F₆GeTl₂ (P4₂/ncm, No. 138) by ML-r2SCAN+U -> predicted smallest valence-to-conduction band separation at the same k-point 4.8 eV
TaON (P21/c), C on N's site, in the growth that favours it most by ML-r2SCAN with HSE06 band edges (remark: further charges may be stable) -> defect formation energy ΔHD,q (q = -1, EF = EV) 4.0 eV